Estimates, from a fitted model

ML-estimated fundamental band gap [eV]:
WSe0.23Te1.77: 0.42
CaCr2GeAs4: 0.50
CoP1.98As0.02: 0.35
Zn0.84Ni0.16S (P63mc, #186): 2.7
CsCdGaSe3: 2.5
Cd0.94Zn0.06PbS3: 1.6
Ca9Sr6P15Ga5: 1.4
LiSb0.25As0.75Te2: 0.40